1. NiSi2/AlGaN2 (0001) contact: ML-r²SCAN interfacial energy 1.16 J m⁻²
2. Nb3Ge/Ga2AsP (110) contact: ML-r²SCAN interfacial energy 0.54 J m⁻²
3. Rh2Sn/AlGaSb2 (110) contact: ML-r²SCAN interfacial energy 0.05 J m⁻²
4. BePd/GaAs (110) contact: ML-r²SCAN interfacial energy 0.96 J m⁻²
5. HfRh3/diamond (111) contact: ML-r²SCAN interfacial energy 3.40 J m⁻²
6. YB2/O-terminated diamond (100) contact: ML-r²SCAN interfacial energy -4.84 J m⁻²
7. TaAl3/β-Ga2O3 (-201) contact: ML-r²SCAN interfacial energy -2.83 J m⁻²
8. PdCoO2/CdS (000-1) contact: ML-r²SCAN interfacial energy -1.18 J m⁻²
9. ScPt3/GaAs (100) contact: ML-r²SCAN interfacial energy 0.56 J m⁻²
10. Lu5Si3/AlGaN2 (0001) contact: ML-r²SCAN interfacial energy -0.22 J m⁻²
11. ZrRu2/Si (110) contact: ML-r²SCAN interfacial energy -0.34 J m⁻²
12. VIr on InAlP2(001): ML-r²SCAN interfacial energy 0.77 J m⁻²
13. YPb3/Ge (111) contact: ML-r²SCAN interfacial energy 0.08 J m⁻²
14. BeAu on Si(001): ML-r²SCAN interfacial energy 0.89 J m⁻²
15. CaGe/Ga2AsSb (110) contact: ML-r²SCAN interfacial energy -0.15 J m⁻²
16. LaRh2 on ZnS(001): ML-r²SCAN interfacial energy -0.74 J m⁻²
17. LaOs2/CdSe (0001) contact: ML-r²SCAN interfacial energy -1.56 J m⁻²
18. ZrIr3/ZnO (000-1) contact: ML-r²SCAN interfacial energy -0.44 J m⁻²
19. Au2Ga/GaP (110) contact: ML-r²SCAN interfacial energy 0.61 J m⁻²
20. FeSn/3C-SiC (100) contact: ML-r²SCAN interfacial energy 2.30 J m⁻²
21. PdGe/4H-SiC (0001) contact: ML-r²SCAN interfacial energy 1.59 J m⁻²
22. HfMo2/ZnO (10-10) contact: ML-r²SCAN interfacial energy -1.89 J m⁻²
23. WB2/GaN (10-10) contact: ML-r²SCAN interfacial energy 1.96 J m⁻²
24. YIr/4H-SiC (0001) contact: ML-r²SCAN interfacial energy 1.29 J m⁻²